# Properties predicted by machine learning for known or invented materials (not calculations)

With ML-r²SCAN, we obtain for a (100)-oriented Sr₃Ga₂O₆ surface (space group P2₁, monoclinic) an E_vac − E_VBM of 4.5 eV. With ML-r²SCAN, we obtain for RhMo₂Cu₉ (space group R3̄m, rhombohedral) a predicted VBM–CBM gap of 0.0 eV. With ML-HSE06 + SOC, we obtain for the MgSe/InₓAl₁₋ₓAs (x = 0.75) interface, pseudomorphic on InP(001) (remark: this method failed a lab check) a conduction band offset (In₀.₇₅Al₀.₂₅As relative to MgSe) of -0.8 eV. Calculations on SrSi on AlGaN2(0001) with ML-r²SCAN yield an interfacial energy σ of 1.0 J/m². Calculations on LaPt₂Cu₃ (space group Cmmm, orthorhombic) with ML-r²SCAN yield an elastic shear modulus of 60 GPa. With ML-r²SCAN, we obtain for amorphous Hf₀.₅₇Si₀.₂₃Sn₀.₂O₂ (remark: a learned potential made the glass) a static dielectric constant of 14. With ML-r²SCAN, we obtain for samarium hydroxide sulfate (space group P2₁/c, monoclinic) (remark: 4f levels left out) a predicted VBM–CBM gap of 6.3 eV. Calculations on the Ce(001)–W₂C(101) interface with ML-r²SCAN+rVV10 (remark: this method failed a lab check) yield a separation work of 3.9 J/m². With ML-r²SCAN+rVV10 on a learned potential's paths, we obtain for vacancy-mediated Te self-diffusion in GeSc₄Te₇ (space group P3̄m1, trigonal) (ion charge: -2, path: the easiest) an activation barrier for hopping of 1.4 eV. With ML-r²SCAN+rVV10, we obtain for the hexagonal Ni₃N(101̄1)/tetragonal Ir₃Si(001) interface (remark: this method failed a lab check) an ideal work of separation (W_sep) of 4.8 J/m². With ML-r²SCAN with HSE06 band edges, we obtain for an Y₅Sn₃/Ge(001) Schottky junction (remark: this method failed a lab check) a Schottky barrier to the conduction band of 0.3 eV. With ML-r²SCAN, we obtain for TaTi₁₅Sb₉S₆ (space group P6̄m2, hexagonal) a ΔEf of -0.9 eV per atom.